Estimates for ideal, clean interfaces

Calculations on the Ca3VN3(001)/Li3As(0001) interface with estimated r2SCAN+rVV10 yield a work of separation W_sep of 0.98 J/m2.
Calculations on the Cs2S(001)/InP(100) interface with estimated r2SCAN+rVV10 yield a work of separation W_sep of 0.65 J/m2.
Calculations on the Ni3N(10-11)/TaO2(110) interface with estimated r2SCAN+rVV10 yield a work of separation W_sep of 2.38 J/m2.
Calculations on the CrSb(10-10)/Sr(10-10) interface with estimated r2SCAN+rVV10 yield a work of separation W_sep of 1.64 J/m2.
Calculations on Fm-3m TiN(100) on P4/mbm RbAlF4(100) with estimated r2SCAN+rVV10 (remark: this method failed a lab check: work of separation) yield a work of separation W_sep of 0.57 J/m2.
Calculations on the TiB2(0001)/MgMoN2(0001) interface with estimated r2SCAN+rVV10 (remark: this method failed a lab check: work of separation) yield a work of separation W_sep of 3.1 J/m2.
With estimated r2SCAN+rVV10, we obtain for the Gd2BiO2(001)/Zn2SnO4(001) [spinel (100)] interface (remark: this method failed a lab check: work of separation) a work of separation W_sep of 2.76 J/m2.
With estimated r2SCAN+rVV10, we obtain for the Au(111)/K2S(110) interface (remark: this method failed a lab check: work of separation) a work of separation W_sep of 0.78 J/m2.
Calculations on the YGe(010)/Cu(100) interface with estimated r2SCAN+rVV10 yield a work of separation W_sep of 2.55 J/m2.
With estimated r2SCAN+rVV10, we obtain for the Bi2OS2(001)/SnO(001) interface a work of separation W_sep of 0.45 J/m2.
Calculations on R-3m CuRhO2(10-14) on I-42d CdSnAs2(101) with estimated r2SCAN+rVV10 yield a work of separation W_sep of 1.16 J/m2.
With estimated r2SCAN+rVV10, we obtain for I4/mmm WSi2(001) on P21/c La2SiO5(010) (remark: this method failed a lab check: work of separation) a work of separation W_sep of 1.27 J/m2.
Calculations on the SiO2(101) [P4_12_12]/RuGa2(010) interface with estimated r2SCAN+rVV10 yield a work of separation W_sep of 2.14 J/m2.
With estimated r2SCAN+rVV10, we obtain for Pm-3m ThRh3(110) on F-43m CdS(110) (remark: this method failed a lab check: work of separation) a work of separation W_sep of 2.52 J/m2.
Calculations on the WSi2(001)/K2HgO2(001) interface with estimated r2SCAN+rVV10 (remark: this method failed a lab check: work of separation) yield a work of separation W_sep of 0.43 J/m2.
Calculations on the Ta3B2(110)/BaMg2As2(10-11) interface with estimated r2SCAN+rVV10 (remark: this method failed a lab check: work of separation) yield a work of separation W_sep of 1.85 J/m2.